{"compound": "Y11Rh4Hg9", "space_group": "Cmmm", "system": "(100) surface", "method": "ML-r2SCAN meta-GGA", "WF [eV]": 3.37}
{"compound": "In2Zn15MgCa", "space_group": "R-3m", "method": "ML-r2SCAN meta-GGA", "bare plasma frequency ω_pl [eV]": 5.23}
{"compound": "AsCl2F", "space_group": "Pnma", "method": "ML-r²SCAN+rVV10", "bulk elastic modulus [GPa]": 10.8}
{"compound": "CaPt5", "space_group": "P6/mmm", "system": "(10-11) surface", "method": "ML-r2SCAN meta-GGA", "r2SCAN-calculated sulfur adsorption energy ΔE_S [eV]": -2.25}
{"compound": "interface of Zn0.3125Cd0.6875Se with GaAs0.5625P0.4375 (substrate: GaAs(110))", "method": "ML-HSE06 + SOC", "remark": "this method failed a lab check", "conduction band offset (GaAs0.5625P0.4375 relative to Zn0.3125Cd0.6875Se) [eV]": 0.54}
{"compound": "Cu3NbSe4", "space_group": "P-43m", "system": "interstitial Nb, in the growth that favours it most", "method": "ML-r²SCAN with HSE06 band edges", "remark": "further charges may be stable", "formation energy ΔE_f with the Fermi level at the center of the bandgap [eV]": 3.47}
{"compound": "BeZn3Te4", "space_group": "I-42m", "system": "substitutional vanadium on the Zn site", "method": "ML-r²SCAN+rVV10 with HSE06 band edges", "remark": "further charges may be stable", "(0/+1) CTL above the VBM [eV]": 0.69}
{"compound": "ZnFe2GeC6", "space_group": "R-3m", "method": "ML-r2SCAN meta-GGA", "estimated band gap [eV]": 0.00}